Machine-learning estimates, not calculations

1. cubic TiTc(110) on cubic titanium nitride (100): estimated r2SCAN+rVV10 work of separation (WoS) 2.79 J m-2
2. I4/mcm V5Si3(101) on R-3c TeO3(01-12): estimated r2SCAN+rVV10 (remark: this method failed a lab check: work of separation) work of separation (WoS) 6.74 J m-2
3. tetragonal Cr₅B₃(001) on cubic barium selenide (100): estimated r2SCAN+rVV10 (remark: this method failed a lab check: work of separation) work of separation (WoS) 1.59 J m-2
4. cubic scandium monoselenide (100) on cubic gallium arsenide (110): estimated r2SCAN+rVV10 (remark: this method failed a lab check: work of separation) work of separation (WoS) 1.01 J m-2
5. P4/nmm CaHI(001) on R-3 CaSnO3(10-14): estimated r2SCAN+rVV10 work of separation (WoS) 0.28 J m-2
6. tetragonal zirconium silicon sulfide (001) on cubic Nb₃Al₂C(100): estimated r2SCAN+rVV10 work of separation (WoS) 1.76 J m-2
7. hexagonal Ti₃Se₄(112̄0) on rhombohedral molybdenum diboride (101̄1): estimated r2SCAN+rVV10 work of separation (WoS) 2.1 J m-2
8. cubic potassium fluoride (100) on tetragonal zirconia(001): estimated r2SCAN+rVV10 work of separation (WoS) 0.44 J m-2
9. trigonal Ge₂As₂Te₅(0001) on hexagonal sodium antimonide (0001): estimated r2SCAN+rVV10 work of separation (WoS) 0.46 J m-2
10. cubic ZrW₂(111) on cubic rubidium oxide (111): estimated r2SCAN+rVV10 (remark: this method failed a lab check: work of separation) work of separation (WoS) 2.16 J m-2
11. trigonal silver subfluoride (101̄0) on cubic vanadium(100): estimated r2SCAN+rVV10 work of separation (WoS) 3.66 J m-2
12. cubic trinickel silicide (110) on tantalum nitride (101̄1) (P6̄m2): estimated r2SCAN+rVV10 work of separation (WoS) 4.61 J m-2